Estimates for ideal, clean interfaces

Sr2GeSe4(100)/Cu3NbS4(110) stack / surrogate r²SCAN+rVV10 / W_sep 0.77 J/m2
CoSi2(110)/MgS(100) stack / surrogate r²SCAN+rVV10 (remark: this method failed a lab check: work of separation) / W_sep 0.72 J/m2
Ir(001) on Si-ended La2SiO5(010) (X1 oxyorthosilicate structure) / surrogate r²SCAN+rVV10 (remark: this method failed a lab check: a work of adhesion's change between two substrates) / W_sep 1.13 J/m2
ThN(100)/Ru2Si(010) stack / surrogate r²SCAN+rVV10 / W_sep 2.95 J/m2
Pt5Se4(001)/Cu15Si4(110) stack / surrogate r²SCAN+rVV10 / W_sep 2.11 J/m2
P-421c Pd4S(110) on P63/mmc V2GaC(0001) / surrogate r²SCAN+rVV10 / W_sep 4.84 J/m2
I4/mmm TaNi2(110) on R-3m La2GeI2(0001) / surrogate r²SCAN+rVV10 (remark: this method failed a lab check: work of separation) / W_sep 0.69 J/m2
I4/m Ti4O5(001) on P21/c MoO2(010) / surrogate r²SCAN+rVV10 / W_sep 2.15 J/m2
cubic CuI(110)/Sc2S3(001) stack / surrogate r²SCAN+rVV10 / W_sep 0.45 J/m2
Fm-3m Co2MnGa(100) on P4/mmm TiAl(001) / surrogate r²SCAN+rVV10 / W_sep 6.05 J/m2
Ti2InN(0001)/TiSi2(001) (Fddd) stack / surrogate r²SCAN+rVV10 / W_sep 4.33 J/m2
MgGeP2(100)/LuVO4(110) stack / surrogate r²SCAN+rVV10 / W_sep 0.94 J/m2
Ni2B(211)/PdGa(110) stack / surrogate r²SCAN+rVV10 / W_sep 3.13 J/m2
Os(0001) on HfSiO4(101) (zircon structure) / surrogate r²SCAN+rVV10 (remark: this method failed a lab check: a work of adhesion's change between two substrates) / W_sep 1.21 J/m2
film of Cd(0001) on PtCoO2(11−20) (delafossite structure) / surrogate r²SCAN+rVV10 (remark: this method has passed no lab check, and failed one on pairs that react) / W_sep 1.79 J/m2
Pd(110)/Na2S(111) stack / surrogate r²SCAN+rVV10 (remark: this method failed a lab check: work of separation) / W_sep 1.32 J/m2
Ta2O5(100)/GdGaO3(110) stack / surrogate r²SCAN+rVV10 / W_sep 2.1 J/m2
HfW2(111)/NbRu(101) stack / surrogate r²SCAN+rVV10 / W_sep 5.34 J/m2
Pnma Cr3C(001) on Fm-3m Co(100) / surrogate r²SCAN+rVV10 / W_sep 5.42 J/m2
P63/mmc Be(0001) on F-43m GaAs(111)B / surrogate r²SCAN+rVV10 (remark: this method failed a lab check: work of separation) / W_sep 1.41 J/m2
film of Al(001) on MoC(10−10) (tungsten carbide structure) / surrogate r²SCAN+rVV10 (remark: this method has passed no lab check, and failed one on pairs that react) / W_sep 3.63 J/m2
P6422 TaSi2(0001) on P4/nmm LaOF(101) / surrogate r²SCAN+rVV10 (remark: this method failed a lab check: work of separation) / W_sep 1.55 J/m2
Cmcm SrSn(010) on Fm-3m CeO2(111) / surrogate r²SCAN+rVV10 (remark: this method failed a lab check: work of separation) / W_sep 1.13 J/m2
R-3m RbTmS2(0001) on F-43m AlAs(110) / surrogate r²SCAN+rVV10 / W_sep 0.19 J/m2
TaN(10-11) (P-62m)/Hf5Si3(10-10) stack / surrogate r²SCAN+rVV10 / W_sep 3.81 J/m2
TaSb2(001)/PtSi(011) stack / surrogate r²SCAN+rVV10 / W_sep 2.65 J/m2
CaSe(100)/PrOBr(001) stack / surrogate r²SCAN+rVV10 / W_sep 0.52 J/m2
Pmc21 AlInN2(100) [wurtzite (11-20)] on Pnma LaYO3(110) / surrogate r²SCAN+rVV10 / W_sep 2.49 J/m2
ScPt3(111)/OsP2(010) stack / surrogate r²SCAN+rVV10 (remark: this method failed a lab check: work of separation) / W_sep 3.6 J/m2
I4/mcm CoSn2(101) on P21/m TaSe3(001) / surrogate r²SCAN+rVV10 / W_sep 0.63 J/m2
Fm-3m Al(110) on Pm-3m ScRh3(100) / surrogate r²SCAN+rVV10 / W_sep 5.44 J/m2
film of Na(110) on Al2O3(01−12) (corundum structure) / surrogate r²SCAN+rVV10 (remark: this method failed a lab check: a work of adhesion's change between two substrates) / W_sep 0.66 J/m2